{"formula": "Fm-3m Au(111) on R-3m CuAlO2(01-12)", "xc": "ML-r²SCAN+rVV10 with HSE06 band edges", "remark": "this method failed a lab check", "n-type SBH [eV]": 1.98}
{"formula": "Fm-3m Au(111) on I-4 Cu2ZnSnS4(100)", "xc": "ML-r²SCAN+rVV10 with HSE06 band edges", "remark": "this method failed a lab check", "n-type SBH [eV]": 0.65}
{"formula": "Cmcm Zr3AlN(021) on P63/mmc Na3As(0001)", "xc": "ML-r²SCAN+rVV10 with HSE06 band edges", "remark": "this method failed a lab check", "n-type SBH [eV]": -0.44}
{"formula": "R-3m PtCoO2(01-12) on P21/c HfO2(11-1)", "xc": "ML-r²SCAN+rVV10 with HSE06 band edges", "remark": "this method failed a lab check", "n-type SBH [eV]": 2.73}